{"compound": "monoclinic CuMgInS3", "space_group": "P21/m, monoclinic", "method": "ML-r2SCAN shifted to the HSE06 gap", "Δn(589 nm)": 0.3}
{"compound": "rhombohedral SrTi2SnF6", "space_group": "R3, rhombohedral", "method": "ML-r2SCAN+U shifted to the HSE06 gap", "Δn(589 nm)": 0.13}
{"compound": "monoclinic Nd3NSe3", "space_group": "C2/c, monoclinic", "method": "ML-r2SCAN shifted to the HSE06 gap", "Δn(589 nm)": 0.09}
{"compound": "monoclinic Ga10H20O6", "space_group": "P21, monoclinic", "method": "ML-r2SCAN+rVV10 shifted to the HSE06 gap", "Δn(589 nm)": 0.07}
{"compound": "ScNpCl6", "space_group": "P-31m", "method": "ML-r2SCAN+U+rVV10 shifted to the HSE06 gap", "Δn(589 nm)": 0.19}
{"compound": "monoclinic CsK2TlF4", "space_group": "P2/m, monoclinic", "method": "ML-r2SCAN+rVV10 shifted to the HSE06 gap", "Δn(589 nm)": 0.013}
{"compound": "Li2[B(OH)4]Cl", "space_group": "P4/nmm", "method": "ML-r2SCAN shifted to the HSE06 gap", "Δn(589 nm)": 0.014}
{"compound": "orthorhombic Ca2TaWN5", "space_group": "Cmc21, orthorhombic", "method": "ML-r2SCAN shifted to the HSE06 gap", "Δn(589 nm)": 0.3}
{"compound": "monoclinic In2S5", "space_group": "C2/m, monoclinic", "method": "ML-r2SCAN+rVV10 shifted to the HSE06 gap", "Δn(589 nm)": 0.6}
{"compound": "tetragonal SrHBr", "space_group": "P4/nmm, tetragonal", "method": "ML-r2SCAN+rVV10 shifted to the HSE06 gap", "Δn(589 nm)": 0.007}
{"compound": "BaMnV2O8", "space_group": "C2/m", "method": "ML-r2SCAN+U shifted to the HSE06 gap", "Δn(589 nm)": 0.06}
{"compound": "FeGaCl5", "space_group": "C2/c", "method": "ML-r2SCAN+U+rVV10 shifted to the HSE06 gap", "Δn(589 nm)": 0.06}
{"compound": "Cs2Mg2S3", "space_group": "Pnma", "method": "ML-r2SCAN+U shifted to the HSE06 gap", "Δn(589 nm)": 0.023}
{"compound": "monoclinic Rb2CuHgAu3S4", "space_group": "P21/m, monoclinic", "method": "ML-r2SCAN+rVV10 shifted to the HSE06 gap", "Δn(589 nm)": 0.4}
{"compound": "monoclinic ordered Cs0.25K0.25Li0.5I", "space_group": "P2/m, monoclinic", "method": "ML-r2SCAN+rVV10 shifted to the HSE06 gap", "Δn(589 nm)": 0.014}
{"compound": "MnSnTiO6", "space_group": "P42nm", "method": "ML-r2SCAN+U shifted to the HSE06 gap", "Δn(589 nm)": 0.14}
{"compound": "orthorhombic BaScAg3As2Se9", "space_group": "Cmcm, orthorhombic", "method": "ML-r2SCAN+rVV10 shifted to the HSE06 gap", "Δn(589 nm)": 0.3}
{"compound": "V2MoO7", "space_group": "P4mm", "method": "ML-r2SCAN+U shifted to the HSE06 gap", "Δn(589 nm)": 0.21}
{"compound": "hexagonal LaNHBr", "space_group": "P63mc, hexagonal", "method": "ML-r2SCAN+rVV10 shifted to the HSE06 gap", "Δn(589 nm)": 0.04}
{"compound": "orthorhombic CaHf2O5", "space_group": "Cmcm, orthorhombic", "method": "ML-r2SCAN shifted to the HSE06 gap", "Δn(589 nm)": 0.04}
{"compound": "tetragonal ordered Sr0.5Ca0.5ScInBr6", "space_group": "P4/mmm, tetragonal", "method": "ML-r2SCAN+rVV10 shifted to the HSE06 gap", "Δn(589 nm)": 0.03}
{"compound": "Rb6H5Cl", "space_group": "C2/m", "method": "ML-r2SCAN+rVV10 shifted to the HSE06 gap", "Δn(589 nm)": 0.0017}
{"compound": "Na3YbSb2", "space_group": "P-3m1", "method": "ML-r2SCAN shifted to the HSE06 gap", "Δn(589 nm)": 0.3}
{"compound": "rhombohedral ZnMnTeS", "space_group": "R3m, rhombohedral", "method": "ML-r2SCAN shifted to the HSE06 gap", "Δn(589 nm)": 0.09}
{"compound": "TlSn2Cl5", "space_group": "I4/mcm", "method": "ML-r2SCAN+rVV10 shifted to the HSE06 gap", "Δn(589 nm)": 0.08}
{"compound": "Li3Y3HfS8", "space_group": "R-3m", "method": "ML-r2SCAN shifted to the HSE06 gap", "Δn(589 nm)": 0.16}
{"compound": "triclinic NaBaSb", "space_group": "P-1, triclinic", "method": "ML-r2SCAN shifted to the HSE06 gap", "Δn(589 nm)": 0.3}
{"compound": "triclinic C15H19ZnN3O2", "space_group": "P-1, triclinic", "method": "ML-r2SCAN+rVV10 shifted to the HSE06 gap", "Δn(589 nm)": 0.5}
{"compound": "monoclinic La2Ce2Al2O9", "space_group": "P21/c, monoclinic", "method": "ML-r2SCAN shifted to the HSE06 gap", "Δn(589 nm)": 0.03}
{"compound": "triclinic Ti7H14N4OSe", "space_group": "P-1, triclinic", "method": "ML-r2SCAN+rVV10 shifted to the HSE06 gap", "Δn(589 nm)": 0.7}
{"compound": "rhombohedral Na2LiSbCl6", "space_group": "R3, rhombohedral", "method": "ML-r2SCAN+rVV10 shifted to the HSE06 gap", "Δn(589 nm)": 0.013}
{"compound": "C2H6CoO6", "space_group": "P21", "method": "ML-r2SCAN+rVV10 shifted to the HSE06 gap", "Δn(589 nm)": 0.05}